Estimated by a model fitted to DFT

Q: What does ML-predicted r2SCAN+rVV10 give for R-3m Ti5Al2C3(0001) grown on C2/m Ga4GeO8(20-1) (remark: this method failed a lab check: work of separation)?
A: The work per unit area to separate the interface into two free surfaces is 3.91 J m-2.

Task: estimate the ML-predicted r2SCAN+rVV10 result for Fm-3m Au(110) on I41md NbAs(101).
Answer: work per unit area to separate the interface into two free surfaces 2.48 J m-2

Task: estimate the ML-predicted r2SCAN+rVV10 result for P4_2/mnm GeO2(100) grown on R-3m NaYS2(10-14).
Answer: work per unit area to separate the interface into two free surfaces 0.41 J m-2

Task: estimate the ML-predicted r2SCAN+rVV10 result for P63/mmc Ru(10-11) on Fm-3m MgS(100) (remark: this method failed a lab check: work of separation).
Answer: work per unit area to separate the interface into two free surfaces 1.75 J m-2

Q: What does ML-predicted r2SCAN+rVV10 give for Fm-3m LiH(100) grown on C2/m Al2O3(100)?
A: The work per unit area to separate the interface into two free surfaces is 1.3 J m-2.

Task: estimate the ML-predicted r2SCAN+rVV10 result for R-3m Ge4As2Te7(0001) on Pnma BaI2(101).
Answer: work per unit area to separate the interface into two free surfaces 0.2 J m-2

Task: estimate the ML-predicted r2SCAN+rVV10 result for P6/mmm ScB2(0001) grown on I4/mcm KInTe2(100) (remark: this method failed a lab check: work of separation).
Answer: work per unit area to separate the interface into two free surfaces 1.8 J m-2

Q: What does ML-predicted r2SCAN+rVV10 give for Im-3m V(110) grown on Pnma Ca2Sn(001) (remark: this method failed a lab check: work of separation)?
A: The work per unit area to separate the interface into two free surfaces is 2.05 J m-2.

Task: estimate the ML-predicted r2SCAN+rVV10 result for Pbam Pb3O4(100) grown on P2_1/c HfO2(11-1).
Answer: work per unit area to separate the interface into two free surfaces 1.14 J m-2

Q: What does ML-predicted r2SCAN+rVV10 give for Pnma Ru2Si(010) grown on P6/mmm TiB2(0001)?
A: The work per unit area to separate the interface into two free surfaces is 6.04 J m-2.

Q: What does ML-predicted r2SCAN+rVV10 give for P6_3/mmc SrCuAs(10-10) grown on Pnma BaCeO3(010)?
A: The work per unit area to separate the interface into two free surfaces is 0.92 J m-2.

Task: estimate the ML-predicted r2SCAN+rVV10 result for P-3m1 SrMg2As2(0001) grown on P312 SrGeTeO6(11-22).
Answer: work per unit area to separate the interface into two free surfaces 1.55 J m-2